ML-r²SCAN predicts that Hf2SrO5 (space group No. 63) has a modulus of rigidity (G) of 54 GPa.
ML-r2SCAN+rVV10 with HSE06 band edges predicts that Fm-3m Ir(111) on Fd-3m ZnRh2O4(110) (remark: this method failed a lab check) has a barrier height Φ_Bn of 1.59 eV.